Surrogate-model predictions (not simulated directly):

At the ML-r2SCAN+rVV10 with HSE06 band edges level, Ag(001) on top of rutile-type GeO2(101) shows an electron barrier of 0.56 eV.
At the ML-r2SCAN+rVV10 with HSE06 band edges level, Pd(001) on Li-ended LiAlO2(101) (γ-LiAlO2 structure) shows an electron barrier of 3.20 eV.
At the ML-r2SCAN+rVV10 with HSE06 band edges level, Rh(001) on top of LiGaO2(010) shows an electron barrier of 1.86 eV.
According to ML-r2SCAN+rVV10 with HSE06 band edges, Rh(111) on top of corundum-type Ga2O3(0001) has an electron barrier of 2.14 eV.
At the ML-r2SCAN+rVV10 with HSE06 band edges level, Co(0001) on top of LaAlO3(10−14) shows an electron barrier of 1.56 eV.
At the ML-r2SCAN+rVV10 with HSE06 band edges level, Ga(010) on top of ScN(001) shows an electron barrier of -0.23 eV.
According to ML-r2SCAN+rVV10 with HSE06 band edges, Pb(111) on top of NaTaO3(120) has an electron barrier of -0.06 eV.
At the ML-r2SCAN+rVV10 with HSE06 band edges level, Ni(111) on top of MgAl2O4(001) shows an electron barrier of 3.33 eV.
At the ML-r2SCAN+rVV10 with HSE06 band edges level, Ta(110) on top of Y2SiO5(001) shows an electron barrier of 2.47 eV.
According to ML-r2SCAN+rVV10 with HSE06 band edges, Ru(0001) on top of HfSiO4(100) has an electron barrier of 2.89 eV.
According to ML-r2SCAN+rVV10 with HSE06 band edges, Tl(0001) on top of BaSO4(100) has an electron barrier of 2.78 eV.
At the ML-r2SCAN+rVV10 with HSE06 band edges level, Sr(001) on top of HfSiO4(100) shows an electron barrier of 1.59 eV.
At the ML-r2SCAN+rVV10 with HSE06 band edges level, Ca(111) on top of LiF(110) shows an electron barrier of 3.88 eV.
According to ML-r2SCAN+rVV10 with HSE06 band edges, Ba(110) on top of PbWO4(001) has an electron barrier of 0.59 eV.
According to ML-r2SCAN+rVV10 with HSE06 band edges, TiN(001) on top of β-silicon nitride-type Si3N4(0001) has an electron barrier of 3.44 eV.
At the ML-r2SCAN+rVV10 with HSE06 band edges level, Pt3Sn(111) on top of MgGa2O4(001) shows an electron barrier of 2.04 eV.
At the ML-r2SCAN+rVV10 with HSE06 band edges level, Cu(111) on BeO(11−20) (wurtzite structure) shows an electron barrier of 5.15 eV.
According to ML-r2SCAN+rVV10 with HSE06 band edges, K(110) on top of Zr-terminated CaZrO3(010) has an electron barrier of 0.71 eV.
At the ML-r2SCAN+rVV10 with HSE06 band edges level, Ag(111) on top of YTaO4(010) shows an electron barrier of 1.19 eV.
At the ML-r2SCAN+rVV10 with HSE06 band edges level, Tl(0001) on top of Mg-terminated KMgF3(001) shows an electron barrier of 4.08 eV.
According to ML-r2SCAN+rVV10 with HSE06 band edges, CuZn(110) on top of NaF(110) has an electron barrier of 3.37 eV.
According to ML-r2SCAN+rVV10 with HSE06 band edges, CuZn(110) on TiO2-ended BaTiO3(001) (cubic perovskite structure) has an electron barrier of 0.04 eV.
At the ML-r2SCAN+rVV10 with HSE06 band edges level, Ni(111) on top of LaScO3(001) shows an electron barrier of 2.46 eV.
According to ML-r2SCAN+rVV10 with HSE06 band edges, Cr(110) on top of Na2O(111) has an electron barrier of 2.47 eV.
At the ML-r2SCAN+rVV10 with HSE06 band edges level, Pd(001) on top of MgSiN2(010) shows an electron barrier of 3.39 eV.
At the ML-r2SCAN+rVV10 with HSE06 band edges level, Ag(001) on top of LiCl(110) shows an electron barrier of 3.73 eV.
At the ML-r2SCAN+rVV10 with HSE06 band edges level, Ba(110) on top of Nb2O5(100) shows an electron barrier of 0.24 eV.
At the ML-r2SCAN+rVV10 with HSE06 band edges level, Pt3Sn(111) on top of Sn-terminated SrSnO3(010) shows an electron barrier of 1.50 eV.
According to ML-r2SCAN+rVV10 with HSE06 band edges, Au(001) on top of rutile-type GeO2(110) has an electron barrier of 0.50 eV.
At the ML-r2SCAN+rVV10 with HSE06 band edges level, Au(111) on Ti-ended CaTiO3(010) (orthorhombic perovskite structure) shows an electron barrier of 1.00 eV.
According to ML-r2SCAN+rVV10 with HSE06 band edges, Ru(0001) on La-ended La2SiO5(010) (X1 oxyorthosilicate structure) has an electron barrier of 2.50 eV.
According to ML-r2SCAN+rVV10 with HSE06 band edges, Pd(111) on top of brookite-type TiO2(110) has an electron barrier of 0.75 eV.